These calculated values have been blurred a little, so none is exact

approximate HSE06 run on polar orthorhombic HfO2 (space group Pca21), C on O's site next to Si on Hf's site (remark: some electrons of C_O–Si_Hf(-4) may be the host's own) finished: fixed-charge binding energy (q = -4) = 0.55 eV